Sr2Nb2O7 (Fd-3m) / ML-TASK / predicted VBM–CBM gap 2.29 eV
Sc3TlYb (#221) / ML-PBEsol+SOC / electron-phonon resistivity at 300 K 68 μΩ-cm
ordered ZnSiAs1.5Sb0.5 (#5), point defect V_As / ML-HSE06 hybrid DFT (remark: further charges may be stable) / acceptor ionization energy (0/−1) 0.53 eV
BaSbSe2S (P21/c) / ML-HSE06 hybrid DFT / predicted VBM–CBM gap 0.58 eV
GaHfO4 (#13), neutral point defect V_O, oxygen-rich environment / ML-r2SCAN meta-GGA / formation energy E_f 0.21 eV
Ge6H6AgN3O5 (#2) / ML-HSE06 hybrid DFT / predicted VBM–CBM gap 3.69 eV
GaAs/ZnTe heterojunction, strained to InP (001) / ML-HSE06+SOC (remark: this method failed a lab check) / conduction-band edge of ZnTe above that of GaAs 1.15 eV
WYPd (#166) / ML-DFT (PBEsol) / K0 142 GPa
Ru6Ga5 (#139) / ML-r2SCAN meta-GGA / K0 230 GPa
In0.375Ga0.625As0.3125P0.6875/Ge heterojunction, strained to AlAs (001) / ML-HSE06+SOC (remark: this method failed a lab check) / conduction-band edge of Ge above that of In0.375Ga0.625As0.3125P0.6875 -0.08 eV
amorphous Te49Ge20As14Si12Se5 / ML-r²SCAN+D3 (remark: a learned potential made the glass) / energy of formation 0.04 eV/atom
Ce (111) on top of MgTiO3 (10−14) / ML-r²SCAN+rVV10 (remark: this method failed a lab check) / ideal work of separation 1.76 J/m2
ordered Cs0.5K0.5TlSe2O8 (#148) / ML-r2SCAN meta-GGA / me* 0.66 m_0
RhIrSe6 (#2) / ML-r2SCAN meta-GGA / shear modulus μ 37.3 GPa
Ni4B3 on GaP(001) / ML-r2SCAN meta-GGA / specific interfacial energy 1.19 J/m2
Rh4AlSi3 (#146) / ML-r2SCAN meta-GGA / plasma frequency ωp 2.97 eV
Sn(100) on MgCO3(10−14) (calcite structure) / ML-r²SCAN+rVV10 with HSE06 band edges / n-SBH 2.70 eV
Rh3IrZn4 (#156) / ML-r2SCAN meta-GGA / predicted VBM–CBM gap 0.00 eV
a-HfSiO4/crystalline Cu3Pd interface / ML-r2SCAN meta-GGA (remark: a learned potential made the glass; this method failed a lab check) / EWF 4.85 eV
Pm-3n W(100) on I-42d AgAlTe2(110) / ML-r²SCAN+rVV10 with HSE06 band edges (remark: this method failed a lab check) / n-SBH 0.93 eV
tetragonal MgF2 (100) contacted by cubic Pb (110) / ML-r²SCAN+rVV10 with HSE06 band edges (remark: this method failed a lab check) / n-SBH 1.87 eV
CrSn6PdPt3Au3 (#42), (110) surface plane / ML-r2SCAN meta-GGA / electron work function 4.52 eV
Ba0.5Pb0.5HfO3/PbSnO3 heterojunction, strained to KTaO3 (001) / an ML model of a dielectric-dependent hybrid+SOC (remark: this method failed a lab check) / conduction-band edge of PbSnO3 above that of Ba0.5Pb0.5HfO3 -0.80 eV
ScZr2O4N (#63), neutral point defect V_N, nitrogen-rich environment / ML-r²SCAN+U / formation energy E_f 4.77 eV